Estimates for ideal, clean interfaces

Zn(0001)/Co2Si-type Ni<sub>2</sub>Si(100) / ML-r²SCAN+rVV10 (remark: this method has passed no lab check, and failed one on pairs that react) / work of separation: 2.59 J m-2
LaMg(110) on top of AuSn<sub>4</sub>(010) / ML-r²SCAN+rVV10 / work of separation: 1.93 J m-2
Re(10-11) on top of TaO<sub>2</sub>(101) / ML-r²SCAN+rVV10 / work of separation: 3.84 J m-2
Ta<sub>5</sub>B<sub>6</sub>(010) on top of NiSb<sub>2</sub>(010) / ML-r²SCAN+rVV10 / work of separation: 1.86 J m-2
Im-3m Na(110) on Pnma MoGe2(001) / ML-r²SCAN+rVV10 / work of separation: 1.56 J m-2
P63/mcm Zr5Si3(10-10) on Pm-3m CsPbCl3(110) / ML-r²SCAN+rVV10 (remark: this method failed a lab check: work of separation) / work of separation: 1.94 J m-2
HfGe<sub>2</sub>(021) on top of WC(10-10) / ML-r²SCAN+rVV10 / work of separation: 2.59 J m-2
HgPo(110) on top of InAs(110) / ML-r²SCAN+rVV10 (remark: this method failed a lab check: work of separation) / work of separation: 0.97 J m-2